crystal  symmetry  case  method  v_median of heat-carrying phonons [km/s]
Mn2GaAsO6  P1, No. 1  at 300 K  ML-r²SCAN+U  3.65
RbMnAs3S6  P31c, No. 159  at 300 K  ML-DFT-r2SCAN  1.71
Lu2HfO5  Cmcm, No. 63  at 300 K  ML-DFT-r2SCAN  2.57
Mg2ZnHgS4  C2, No. 5  at 300 K  ML-DFT-r2SCAN  2.07